# Properties predicted by machine learning

With ML-DFT-r2SCAN, we obtain for ScY3O6 (space group C2) (300 K) an isotopically pure lattice thermal conductivity of 10.1 W/(m K).
Calculations on AgTiPS5 (space group P-1) (at 300 K) with ML-r2SCAN+rVV10 yield an isotopically pure lattice thermal conductivity of 0.96 W/(m K).
Calculations on La3InGeS7 (space group P63) (300 K) with ML-DFT-r2SCAN yield an isotopically pure lattice thermal conductivity of 1.52 W/(m K).
Calculations on NiCrF6 (space group R-3) (300 K) with ML-r2SCAN+U yield an isotopically pure lattice thermal conductivity of 8.6 W/(m K).
Calculations on YCuMgSe3 (space group Cmcm) with ML-r2SCAN+rVV10 yield a mean lattice thermal conductivity with one isotope of each element at 300 K by the Boltzmann equation in r2SCAN of 1.70 W/(m K).
With ML-DFT-r2SCAN, we obtain for ScAg3GeBi4O11 (space group Cm) a mean lattice thermal conductivity with one isotope of each element at 300 K by the Boltzmann equation in r2SCAN of 1.33 W/(m K).
Calculations on CsRb5BaSi8O20 (space group Pm) (temperature: 300) with ML-DFT-r2SCAN yield a mean lattice thermal conductivity with one isotope of each element at 300 K by the Boltzmann equation in r2SCAN of 0.69 W/(m K).
With ML-r2SCAN+U, we obtain for Bi2NiZrO6 (space group P21/c) (300 K) an isotopically pure lattice thermal conductivity of 1.77 W/(m K).
Calculations on BaY2Te4 (space group C2/m) (300 K) with ML-r2SCAN+rVV10 yield an isotopically pure lattice thermal conductivity of 2.18 W/(m K).
Calculations on CsPO2S (space group P-1) (300 K) with ML-DFT-r2SCAN yield an isotopically pure lattice thermal conductivity of 0.54 W/(m K).
Calculations on Na2K2HgSb2 (space group R-3m) (300 K) with ML-r2SCAN+rVV10 yield an isotopically pure lattice thermal conductivity of 1.18 W/(m K).
Calculations on Rb2Pb2Pt2O7 (space group P-1) with ML-DFT-r2SCAN yield a mean lattice thermal conductivity with one isotope of each element at 300 K by the Boltzmann equation in r2SCAN of 2.23 W/(m K).
Calculations on YSc2IO8 (space group Cmmm) (300 K) with ML-DFT-r2SCAN yield an isotopically pure lattice thermal conductivity of 12.5 W/(m K).
Calculations on CoSb3AsIr3S4 (space group P2/m) (at 300 K) with ML-DFT-r2SCAN yield an isotopically pure lattice thermal conductivity of 16.9 W/(m K).
With ML-DFT-r2SCAN, we obtain for lithium niobite (LiNbO2) (300 K) an isotopically pure lattice thermal conductivity of 20.6 W/(m K).
With ML-DFT-r2SCAN, we obtain for Ca2GeP2 (space group P21/c) (300 K) an isotopically pure lattice thermal conductivity of 4.0 W/(m K).
Calculations on tritin tetraoxide (space group Pbam) (300 K) with ML-DFT-r2SCAN yield an isotopically pure lattice thermal conductivity of 6.1 W/(m K).
With ML-DFT-r2SCAN, we obtain for LaTa7O19 (space group P-6c2) (at 300 K) an isotopically pure lattice thermal conductivity of 2.04 W/(m K).
With ML-r2SCAN+rVV10, we obtain for MnY2Te4 (space group P41212) (300 K) an isotopically pure lattice thermal conductivity of 1.85 W/(m K).
Calculations on zinc tellurite (space group Pnma) with ML-DFT-r2SCAN yield a mean lattice thermal conductivity with one isotope of each element at 300 K by the Boltzmann equation in r2SCAN of 1.69 W/(m K).
Calculations on Ba6TeSe2S3 (space group C2/m) (temperature: 300) with ML-DFT-r2SCAN yield a mean lattice thermal conductivity with one isotope of each element at 300 K by the Boltzmann equation in r2SCAN of 3.11 W/(m K).
With ML-r2SCAN+rVV10, we obtain for Cs3HfScTe5 (space group P1) a mean lattice thermal conductivity with one isotope of each element at 300 K by the Boltzmann equation in r2SCAN of 0.41 W/(m K).
With ML-DFT-r2SCAN, we obtain for Nd6WO12 (space group R-3) (300 K) an isotopically pure lattice thermal conductivity of 4.1 W/(m K).
Calculations on BaBiOsO6 (space group P312) (300 K) with ML-DFT-r2SCAN yield an isotopically pure lattice thermal conductivity of 2.35 W/(m K).